These calculated values have been blurred a little, so none is exact

* α-Al2O3, first-neighbour pair formed by the Cl_O substitutional defect and Ge substituting for Al: approximate HSE06 binding energy evaluated at mid-gap -0.67 eV